compound, space group, theory, remark, result
amorphous Al₀.₅Ba₀.₅O₁.₇₁N₀.₁₉/GaN stack, -, ML-r2SCAN with hybrid band edges, a learned potential made the glass; this method failed a lab check, ΔEc (Al₀.₅Ba₀.₅O₁.₇₁N₀.₁₉ relative to GaN) 1.9 eV
Pb₅TeO₈, "P2₁/c, no. 14", ML-DFT-r2SCAN, -, high-frequency dielectric constant ε∞ (r2SCAN) 5.4
amorphous Al59Si41 oxynitride with 7% N, -, ML-r2SCAN+rVV10, a learned potential made the glass, Young modulus 120 GPa
Mg5Co2O12, C2/m, ML-DFT-HSE06, -, ΔEf -1.6 eV atom⁻¹